Values estimated by a neural network.

Calculations on Ba3GeO4 (Pmn21, orthorhombic) with ML-r2SCAN meta-GGA yield a mean electron mass of 1.3 electron masses.

Calculations on the Zn(0001)/single-layer α-In2Se3 (octahedral In down) contact with ML-r²SCAN+rVV10 yield a unrelaxed work of separation of 0.5 J/m².

Calculations on Ca4Ni2AgRh (Pbcn) with ML-r²SCAN+rVV10 yield an estimated band gap of 0.0 eV.

With ML-r2SCAN meta-GGA, we obtain for a single Cr ↔ C site swap in C18H10CrO5 (P-1, triclinic) (charge: 0) an energy to exchange two nearby atoms of 4.2 eV.

With ML-r²SCAN+rVV10, we obtain for FeSF (R3m, rhombohedral) an estimated band gap of 0.5 eV.

Calculations on Fe(110) on NiSi2(110) (fluorite structure) with ML-r²SCAN+rVV10 (remark: this method failed a lab check) yield a work of separation of 4.0 J/m².

Calculations on La3Mg3Ru2 (P4/mmm, tetragonal) with ML-r2SCAN meta-GGA yield an energy of formation of -0.2 eV per atom.

With ML-r²SCAN, quasi-harmonic to first order, we obtain for Y2Tc3Ti (P63/mmc, hexagonal) a mean linear thermal expansion at 300 K by r2SCAN of 8 10⁻⁶/K.

Calculations on Ta6Ni16Zn7 (Fm-3m, cubic) with ML-r2SCAN meta-GGA yield a mean linear thermal expansion at 300 K of 10 ppm/K.

With ML-r²SCAN+rVV10, we obtain for CsLi2BaCl5 (P4/mmm, tetragonal) a hole mass of 2.2 m_e.

With ML-r²SCAN+rVV10, we obtain for Pm-3m CuAu3(110) on a F-43m GaAs(110) substrate (remark: this method failed a lab check) a work of separation of 1.6 J/m².

With ML-r2SCAN meta-GGA, we obtain for LaIrIn2 (Pbcm) a bulk modulus of 88 GPa.

Calculations on KTlSiS3 (C2/m, monoclinic) (T = 300 K) with ML-r2SCAN meta-GGA yield an isotopically pure lattice thermal conductivity of 0.5 W/(m K).

With ML-r2SCAN meta-GGA, we obtain for CuAsP (P21/c, monoclinic) (T = 300 K) an isotopically pure lattice thermal conductivity of 3.1 W/(m K).

Calculations on Im-3m Nb(110) on an I4/mmm Ba2SnO4(001) substrate with ML-r²SCAN+rVV10 (remark: this method failed a lab check) yield a work of separation of 1.1 J/m².

Calculations on Fm-3m Pd(111) on Im-3 IrAs3(110) with ML-r²SCAN+rVV10 with HSE06 band edges (remark: this method failed a lab check) yield an electron barrier of 1.0 eV.